Machine-learning estimates, not calculations

I-42d AgAlSe2(101) on I-42d CdGeAs2(101) was studied in ML-estimated r²SCAN+rVV10, where its W_sep equals 0.76 J m⁻². VIr3(110)/Y2BiO2(103) was studied in ML-estimated r²SCAN+rVV10, where its W_sep equals 2.32 J m⁻². Within ML-estimated r²SCAN+rVV10, IrGe4(10-11)/Ta5B6(010) is found to have a W_sep of 3.3 J m⁻². Within ML-estimated r²SCAN+rVV10, MgO(100)/NiCl2(0001) is found to have a W_sep of 0.4 J m⁻². Within ML-estimated r²SCAN+rVV10, KAgO(101)/Mg2PN3(100) is found to have a W_sep of 0.83 J m⁻². Pd(001) on ZnTiO3(0001) (ilmenite structure) was studied in ML-estimated r²SCAN+rVV10 (remark: this method failed a lab check: a work of adhesion's change between two substrates), where its W_sep equals 1.26 J m⁻². RbCaF3(100)/K2O(110) was studied in ML-estimated r²SCAN+rVV10, where its W_sep equals 1.08 J m⁻². Within ML-estimated r²SCAN+rVV10, SrRuO3(010)/Ba3SnO(100) is found to have a W_sep of 3.37 J m⁻². Within ML-estimated r²SCAN+rVV10, NbC(100)/Nb2AlC(0001) is found to have a W_sep of 4.21 J m⁻². Ta5B6(010)/NiGe(101) was studied in ML-estimated r²SCAN+rVV10, where its W_sep equals 4.35 J m⁻². Within ML-estimated r²SCAN+rVV10, P4/mbm YB4(100) on R-3m Sb2Te2Se(0001) (remark: this method failed a lab check: work of separation) is found to have a W_sep of 1.52 J m⁻². Within ML-estimated r²SCAN+rVV10, ScSb(100)/cubic TaN(100) is found to have a W_sep of 1.34 J m⁻². the Zn(0001)/VC(110) interface was studied in ML-estimated r²SCAN+rVV10 (remark: this method has passed no lab check, and failed one on pairs that react), where its W_sep equals 2.66 J m⁻². Within ML-estimated r²SCAN+rVV10, FeSi(100)/FeF2(001) is found to have a W_sep of 1.83 J m⁻². Within ML-estimated r²SCAN+rVV10, Nb3Ge(100)/Nb2Se9(001) (remark: this method failed a lab check: work of separation) is found to have a W_sep of 3.11 J m⁻². Sr3P2O8(0001)/Mg4Nb2O9(0001) was studied in ML-estimated r²SCAN+rVV10, where its W_sep equals 2 J m⁻².